Estimates from a network trained on simulations for real and hypothetical materials (not calculations):

With ML-r²SCAN, we obtain for crystalline Nb3Cr on amorphous HfO2 (remark: a learned potential made the glass; this method failed a lab check) an effective metal work function of 3.8 eV. With ML-r²SCAN, we obtain for crystalline Hf$_{3}$MoN$_{4}$ on top of a-HfO$_{2}$ (remark: a learned potential made the glass; this method failed a lab check) an effective metal work function of 3.7 eV.